Machine-learning estimates, not calculations

surrogate r²SCAN+rVV10 run on R-3 ZnTiO3(10-14)/P4_2/nmc HfO2(100) stack finished: work of separation = 1.83 J/m²
surrogate r²SCAN+rVV10 run on Cmcm HfGe2(010)/I4/mmm Gd2BiO2(103) stack finished: work of separation = 1.68 J/m²
surrogate r²SCAN+rVV10 run on Im-3m V(110)/Fm-3m Rh2P(111) stack finished: work of separation = 4.16 J/m²
surrogate r²SCAN+rVV10 run on R-3m PdCoO2(01-12) on Fd-3m PrMg2(110) finished: work of separation = 3.24 J/m²
surrogate r²SCAN+rVV10 run on Al(111) on CoSi2(110) (fluorite structure) (remark: this method has passed no lab check, and failed one on pairs that react) finished: work of separation = 2.58 J/m²
surrogate r²SCAN+rVV10 run on I4/mcm Mo2B(101)/I4/mmm Y2BiO2(103) stack finished: work of separation = 2.24 J/m²
surrogate r²SCAN+rVV10 run on I4/m Nb4N5(100)/P-3m1 Ni2In3(10-10) stack finished: work of separation = 1.8 J/m²
surrogate r²SCAN+rVV10 run on Pnma TiSi(210) on Fd-3m YNi2(100) finished: work of separation = 3.24 J/m²
surrogate r²SCAN+rVV10 run on Pm-3m Ti3InN(100) on Pmmn Cu3Al(021) finished: work of separation = 2.87 J/m²
surrogate r²SCAN+rVV10 run on P63/mmc ScTe(10-10) on Pm-3m YbPd(111) finished: work of separation = 1.33 J/m²
surrogate r²SCAN+rVV10 run on P63/mmc ScTe(10-13) on Fm-3m SrF2(111) (remark: this method failed a lab check: work of separation) finished: work of separation = 0.79 J/m²
surrogate r²SCAN+rVV10 run on P4_2/mnm MnF2(100)/P2_1/c Ca3WO6(10-1) stack finished: work of separation = 1.56 J/m²
surrogate r²SCAN+rVV10 run on Ir(111)–MoB(112) interface (remark: this method has passed no lab check, and failed one on pairs that react) finished: work of separation = 4.97 J/m²
surrogate r²SCAN+rVV10 run on Pm-3m NiAl(111)/P6_3/mmc Nd(0001) stack finished: work of separation = 3.21 J/m²
surrogate r²SCAN+rVV10 run on P2/c NiWO4(120)/I4/mmm Bi2O2Se(112) stack finished: work of separation = 0.79 J/m²
surrogate r²SCAN+rVV10 run on Im-3m Ta(110)/P6_3/mmc Ru(10-10) stack finished: work of separation = 6.25 J/m²
surrogate r²SCAN+rVV10 run on Fm-3m HfC(100) on R-3m TlBiTe2(0001) (remark: this method failed a lab check: work of separation) finished: work of separation = 0.46 J/m²
surrogate r²SCAN+rVV10 run on P6_3/mmc La(0001)/F-43m GaP(111)B stack (remark: this method failed a lab check: work of separation) finished: work of separation = 2.63 J/m²
surrogate r²SCAN+rVV10 run on P4_2/mnm TaO2(101)/P6_3mc GaN(11-20) stack (remark: this method failed a lab check: work of separation) finished: work of separation = 2.53 J/m²
surrogate r²SCAN+rVV10 run on Pm-3m LaPd3(111) on R-3m Bi2Te3(0001) (remark: this method failed a lab check: work of separation) finished: work of separation = 1.15 J/m²
surrogate r²SCAN+rVV10 run on P6_3/mmc Hf(0001)/Pmn2_1 AgCd2GaS4(100) stack (remark: this method failed a lab check: work of separation) finished: work of separation = 2.86 J/m²
surrogate r²SCAN+rVV10 run on P6_3/mmc Ru2B3(10-12)/Cmc2_1 WP2(010) stack finished: work of separation = 2.59 J/m²
surrogate r²SCAN+rVV10 run on Pnma NiGe(011) on Pm-3m NiAl(111) finished: work of separation = 2.87 J/m²
surrogate r²SCAN+rVV10 run on Os(0001)–PtSi(011) interface (remark: this method has passed no lab check, and failed one on pairs that react) finished: work of separation = 3.67 J/m²
surrogate r²SCAN+rVV10 run on Fd-3m HfW2(111) on P212121 BaSiO3(001) (remark: this method failed a lab check: work of separation) finished: work of separation = 1.67 J/m²
surrogate r²SCAN+rVV10 run on Cmcm NiB(010)/Pnnm PtGe2(110) stack finished: work of separation = 1.76 J/m²
surrogate r²SCAN+rVV10 run on Fm-3m Rb2PtCl6(111)/R-3m RbDyS2(0001) stack finished: work of separation = 0.35 J/m²
surrogate r²SCAN+rVV10 run on I4_1/a SrAu2O4(112)/P6_3mc CdSe(10-10) stack finished: work of separation = 1.08 J/m²
surrogate r²SCAN+rVV10 run on Fm-3m Al(111)/P6/mmm YGa2(10-11) stack finished: work of separation = 1.77 J/m²
surrogate r²SCAN+rVV10 run on P2_12_12_1 BaGeO3(001)/C2/c SrGa4O7(100) stack finished: work of separation = 1.48 J/m²
surrogate r²SCAN+rVV10 run on P6/mmm YSi2(11-20)/I4/m Ti5Se4(110) stack finished: work of separation = 1.08 J/m²
surrogate r²SCAN+rVV10 run on Pnma TiB(001)/Pm-3m NdCd(100) stack finished: work of separation = 3.19 J/m²